Surrogate-model predictions

| Compound | Space group | Case | Method | Remark | Result |
|---|---|---|---|---|---|
| hexagonal La2O3 | P-3m1, no. 164 | complex formed by a W substitutional on La and a La vacancy defect (W_La–Vac_La) | ML-estimated DFT-HSE06 | shallow levels aren't counted | E(0/+2) - E_VBM 1.1 eV |
| wurtzite BeO | P63mc, no. 186 | complex formed by a C substitutional on O and a F substitutional on O (C_O–F_O) | estimated DFT-HSE06 | shallow levels aren't counted | E(+1/+2) - E_VBM 2.19 eV |
| zinc-blende CdTe | F-43m | O on Te's site next to interstitial Fe | ML-estimated DFT-HSE06 | shallow levels aren't counted | E(0/+1) - E_VBM 0.98 eV |
| CuAu-I ordered In0.5Ga0.5As | P-4m2, no. 115 | complex formed by a Ta substitutional on Ga and a Cl interstitial (Ta_Ga–Cl_i), an ordered alloy | ML-estimated DFT-HSE06 | shallow levels aren't counted | E(0/+1) - E_VBM 0.55 eV |
| 3C-GaP | - | complex formed by a C substitutional on P and a P vacancy defect (C_P–Vac_P) | ML-predicted DFT-HSE06 | shallow levels aren't counted | E(0/+2) - E_VBM 0.45 eV |
| wurtzite AlN | P63mc | interstitial Cl next to interstitial K | surrogate DFT-HSE06 | shallow levels aren't counted | E(+1/+2) - E_VBM 2.58 eV |
| InGaZnO4 | P2/m, no. 10 | complex formed by a Li substitutional on Zn and a Sr substitutional on Zn (Li_Zn–Sr_Zn), an ordered alloy | ML-DFT-HSE06 | shallow levels aren't counted | E(-1/0) - E_VBM 0.8 eV |
| sinoite (Si2N2O) | - | complex formed by a N-on-O antisite defect and a Cu interstitial (N_O–Cu_i) | ML-predicted DFT-HSE06 | shallow levels aren't counted | E(+1/+2) - E_VBM 0.13 eV |
| cubic BAs | F-43m | As on B's site next to interstitial Na | ML-DFT-HSE06 | shallow levels aren't counted | E(+1/+2) - E_VBM 0.54 eV |
| zircon-type HfSiO4 | - | complex formed by an As substitutional on Si and a Nb substitutional on Si (As_Si–Nb_Si) | ML-predicted DFT-HSE06 | shallow levels aren't counted | E(-1/0) - E_VBM 4.94 eV |
| β-Ga2O3 | C2/m | C on O's site next to interstitial K | surrogate DFT-HSE06 | shallow levels aren't counted | E(-1/+1) - E_VBM 3.31 eV |
| zinc-blende Si0.5Ge0.5 | - | complex formed by a Be substitutional on Ge and a Na substitutional on Si (Be_Ge–Na_Si), an ordered alloy | surrogate DFT-HSE06 | shallow levels aren't counted | E(-1/0) - E_VBM 0.23 eV |
| 4H-SiC | - | complex formed by a K substitutional on C and a P substitutional on C (K_C–P_C) | ML-DFT-HSE06 | shallow levels aren't counted | E(+3/+4) - E_VBM 0.22 eV |
| wurtzite GaN | - | complex formed by a Ga vacancy defect and a Cl interstitial (Vac_Ga–Cl_i) | ML-estimated DFT-HSE06 | shallow levels aren't counted | E(-2/-1) - E_VBM 1.98 eV |
| monoclinic ZrO2 | - | complex formed by a N substitutional on O and a Re substitutional on Zr (N_O–Re_Zr) | surrogate DFT-HSE06 | shallow levels aren't counted | E(-3/-2) - E_VBM 5.16 eV |
| monoclinic HfO2 | P21/c | P on Hf's site next to Te on O's site | ML-predicted DFT-HSE06 | shallow levels aren't counted | E(-3/-1) - E_VBM 5.02 eV |
| wurtzite ZnO | P63mc, no. 186 | complex formed by a P substitutional on O and a Si substitutional on Zn (P_O–Si_Zn) | estimated DFT-HSE06 | shallow levels aren't counted | E(+1/+2) - E_VBM 0.33 eV |
| c-In2O3 | - | complex formed by an In vacancy defect and a K interstitial (Vac_In–K_i) | surrogate DFT-HSE06 | shallow levels aren't counted | E(-2/+1) - E_VBM 1.63 eV |
| 2H-WS2 | P63/mmc | Al on W's site next to Sc on W's site | surrogate DFT-HSE06 | shallow levels aren't counted | E(-4/-3) - E_VBM 1.42 eV |
| rhombohedral LaAlO3 | R-3c, no. 167 | complex formed by an As substitutional on La and a W substitutional on La (As_La–W_La) | surrogate DFT-HSE06 | shallow levels aren't counted | E(+2/+3) - E_VBM 2.54 eV |
| corundum (Al2O3) | - | complex formed by a Cl substitutional on O and a Fe interstitial (Cl_O–Fe_i) | estimated DFT-HSE06 | shallow levels aren't counted | E(-1/+1) - E_VBM 7.57 eV |
| diamond cubic Si | Fd-3m, no. 227 | complex formed by a Mn interstitial and a N interstitial (Mn_i–N_i) | estimated DFT-HSE06 | shallow levels aren't counted | E(0/+1) - E_VBM 0.6 eV |
| rock-salt MgO | - | complex formed by a Nb substitutional on Mg and a Zn substitutional on Mg (Nb_Mg–Zn_Mg) | ML-predicted DFT-HSE06 | shallow levels aren't counted | E(-1/0) - E_VBM 6.05 eV |
| α-quartz GeO2 | - | complex formed by a F substitutional on O and a Na interstitial (F_O–Na_i) | ML-DFT-HSE06 | shallow levels aren't counted | E(0/+2) - E_VBM 3.24 eV |